Q: What does ML-DFT (r2SCAN) give for a (121) slab of LaScO₃ (lanthanum scandium oxide) [Pnma, no. 62]?
A: The ionization potential (IP) is 6.07 eV.

Task: estimate the ML-DFT (r2SCAN) result for a (112̄0) slab of Cs₂ZrW₃O₁₂ (cesium zirconium tungsten oxide) [R3m, no. 160].
Answer: ionization potential (IP) 7.10 eV

Q: What does ML-DFT (r2SCAN) give for the (102) surface of Rb2Tl2Se3 [C2/m]?
A: The ionization potential (IP) is 3.78 eV.

Q: What does ML-DFT (r2SCAN) give for a (112̄3) slab of PbZrO₃ (lead zirconium oxide) [R3̄c, no. 167]?
A: The ionization potential (IP) is 5.58 eV.

Task: estimate the ML-DFT (r2SCAN) result for the (0001) surface of KSbTeO6 [P-31c].
Answer: ionization potential (IP) 5.82 eV

Q: What does ML-DFT (r2SCAN) give for the (102) surface of LiCd2AlSe4 [I-42m]?
A: The ionization potential (IP) is 6.08 eV.

Q: What does ML-DFT (r2SCAN) give for a (100) slab of Al₃Se₅ (aluminum selenide) [Pmma, no. 51]?
A: The ionization potential (IP) is 5.58 eV.

Task: estimate the ML-DFT (r2SCAN) result for a (101̄2) slab of HfW₂O₈ (hafnium tungsten oxide) [P3̄m1, no. 164].
Answer: ionization potential (IP) 8.56 eV

Task: estimate the ML-r2SCAN+rVV10 result for the (102) surface of AgKZnGeO4 [I-4].
Answer: ionization potential (IP) 4.79 eV

Q: What does ML-DFT (r2SCAN) give for a (010) slab of Na₂MgS₂ (sodium magnesium sulfide) [Ibam, no. 72]?
A: The ionization potential (IP) is 5.01 eV.

Task: estimate the ML-DFT (r2SCAN) result for a (001) slab of CaPtO₃ (calcium platinum oxide) [C2/m, no. 12].
Answer: ionization potential (IP) 3.63 eV

Task: estimate the ML-DFT (r2SCAN) result for the (11-2) surface of Rb3SiS3 [C2/m].
Answer: ionization potential (IP) 3.55 eV

Task: estimate the ML-DFT (r2SCAN) result for a (010) slab of InGa₄N₅ (indium gallium nitride) [Cmc2₁, no. 36].
Answer: ionization potential (IP) 5.65 eV

Task: estimate the ML-DFT (r2SCAN) result for a (110) slab of Sr₂CuWO₆ (strontium copper tungsten oxide) [Fm3̄m, no. 225].
Answer: ionization potential (IP) 5.71 eV

Task: estimate the ML-r2SCAN+rVV10 result for HgCd₂MgS₂O₂(201̄) [P2₁, no. 4].
Answer: ionization potential (IP) 6.16 eV

Q: What does ML-r2SCAN+rVV10 give for the (110) surface of Li2Te·2H2O [Cmmm]?
A: The ionization potential (IP) is 4.95 eV.

Q: What does ML-DFT (r2SCAN) give for a (131) slab of K₂ZrO₃ (potassium zirconium oxide) [C2/m, no. 12]?
A: The ionization potential (IP) is 4.07 eV.

Q: What does ML-DFT (r2SCAN) give for the (010) surface of K4Be3O5 [C2/c]?
A: The ionization potential (IP) is 2.97 eV.

Q: What does ML-r2SCAN+rVV10 give for a (123̄1) slab of Ga₃Mo₂S₇ (gallium molybdenum sulfide) [P6̄, no. 174]?
A: The ionization potential (IP) is 5.50 eV.

Q: What does ML-DFT (r2SCAN) give for a (101̄0) slab of GaP (gallium phosphide) [P6₃mc, no. 186]?
A: The ionization potential (IP) is 5.42 eV.

Q: What does ML-DFT (r2SCAN) give for a (111) slab of BaSc₂Te₄ (barium scandium telluride) [P2/m, no. 10]?
A: The ionization potential (IP) is 4.84 eV.

Task: estimate the ML-DFT (r2SCAN) result for the (210) surface of LiZn2BO4 [Pmn21].
Answer: ionization potential (IP) 6.13 eV

Q: What does ML-r2SCAN+rVV10 give for SbPO₂F₆(11̄1) [P1̄, no. 2]?
A: The ionization potential (IP) is 10.03 eV.

Q: What does ML-r2SCAN+rVV10 give for Mn₃SiSe₅(510) [C222, no. 21]?
A: The ionization potential (IP) is 5.60 eV.

Q: What does ML-r2SCAN+rVV10 give for the (12-32) surface of Bi2HgSe4 [R-3m]?
A: The ionization potential (IP) is 5.30 eV.

Task: estimate the ML-DFT (r2SCAN) result for the (010) surface of BiSbF6 [Pmn21].
Answer: ionization potential (IP) 8.21 eV

Task: estimate the ML-DFT (r2SCAN) result for a (112̄4) slab of SrTcO₃ (strontium technetium oxide) [P6₃/mmc, no. 194].
Answer: ionization potential (IP) 4.13 eV

Q: What does ML-r2SCAN+rVV10 give for Al₂Hg₃Ge₃O₁₂(110) [Ia3̄d, no. 230]?
A: The ionization potential (IP) is 6.65 eV.

Task: estimate the ML-DFT (r2SCAN) result for the (100) surface of NaTlMg6Se2S6 [Fm-3m].
Answer: ionization potential (IP) 5.37 eV

Q: What does ML-DFT (PBEsol) give for a (110) slab of BeF₂ (beryllium fluoride) [Ia3̄d, no. 230]?
A: The ionization potential (IP) is 9.82 eV.

Q: What does ML-DFT (r2SCAN) give for the (010) surface of SiS2 [Pbca]?
A: The ionization potential (IP) is 6.64 eV.

Q: What does ML-DFT (r2SCAN) give for a (101) slab of SrCaAuBi intermetallic [P4/nmm, no. 129]?
A: The ionization potential (IP) is 3.22 eV.